Compound	Method	Remark	Result
Cm AlGa3N4(010) [wurtzite (11-20)] on Fm-3m CsF(100)	ML-r2SCAN+rVV10	this method failed a lab check	work of separation 0.95 J/m²
amorphous Zr48Al33Hf19 oxide	ML-r2SCAN+rVV10	a learned potential made the glass	Young's modulus 146 GPa